Machine-learning estimates for known or invented materials.

We ran ML-r²SCAN on tetragonal intermetallic SrMgGaSn2 in I-4m2, #119 and found that its E_form (SOC) is -0.38 eV atom⁻¹.
When Y2Ag3Ga4Sc in P-4m2 is calculated with ML-r²SCAN, the E_form (SOC) is -0.46 eV atom⁻¹.